Estimates from a network trained on simulations for real and hypothetical materials (not calculations):

crystal, symmetry, system, functional, remark, result
Zr4Sc3Ga2C4, C2/m, -, ML-r2SCAN, -, shear modulus 83 GPa
"BaZrO3/KNbO3 heterojunction, coherently strained to (001)-oriented PrScO3", -, -, an ML model of a dielectric-dependent hybrid with spin–orbit coupling, this method failed a lab check, band offset VBM(BaZrO3) − VBM(KNbO3) -0.43 eV
1L h-BN/Tl(10-10), -, -, ML-r²SCAN+rVV10 with HSE06 band edges, this method failed a lab check, n-SBH 2.29 eV
TaV2/AlAs(001) stack, -, -, ML-r2SCAN, -, interface energy 0.62 J/m2
Sr2Cu2Ga, C2/m, -, ML-r2SCAN, -, heat of formation -0.19 eV per atom
Ca2Pt9Ge3, C2/c, -, ML-r2SCAN, -, bulk resistivity at room temperature 50 micro-ohm cm
"a-As10C81N9 (at.%, 3.176 g/cc)", -, -, ML-r²SCAN+rVV10, a learned potential made the glass, Young modulus 573 GPa
V2MoO8, Cm, -, ML-r2SCAN, -, CBM effective mass 1.37 mₑ
hexagonal Co(0001) on monoclinic Ta2O5(110), -, -, ML-r²SCAN+rVV10 with HSE06 band edges, this method failed a lab check, n-SBH 1.51 eV
VMo3Zn2, P4/mmm, -, ML-r2SCAN, -, unscreened plasma frequency 4.40 eV
HfCu2Nb2W12Os2, Cmmm, (100)-oriented surface, ML-r2SCAN, -, work function Φ 4.74 eV
amorphous Ta64Si30Ti6 oxide, -, -, ML-r2SCAN, a learned potential made the glass, estimated Eg (with band tails) 3.65 eV